# Neural-network predictions for possibly hypothetical materials (not first-principles results)

## Tl5Te2S5 (space group P1)
ML-r2SCAN+rVV10 shifted to the HSE06 gap results
E_onset (direct absorption, α = 10/μm): 1.71 eV

## Lu2VNi2BiO9 (space group Fdd2)
ML-r2SCAN+U shifted to the HSE06 gap results
E_onset (direct absorption, α = 10/μm): 3.90 eV

## CaH2As2O7 (space group C2/c)
ML-r2SCAN shifted to the HSE06 gap results
E_onset (direct absorption, α = 10/μm): 6.91 eV

## potassium hexachlorohafnate (space group P21/c)
ML-r2SCAN+rVV10 shifted to the HSE06 gap results
E_onset (direct absorption, α = 10/μm): 5.75 eV